Tl4SnS4 [P21/c] / ML-r2SCAN+rVV10 / ΔH_f: -0.5 eV/atom
Br₁₀IrLi₂Na₂Pd [R32] / ML-r2SCAN+rVV10 / ΔH_f: -1.0 eV/atom
MnTe₈W₆ [P4/mbm] / ML-DFT (r2SCAN) / ΔH_f: 0.0 eV/atom
BiFe₂Os₂Sc₁₂Sr [Immm] / ML-DFT (r2SCAN) / ΔH_f: -0.2 eV/atom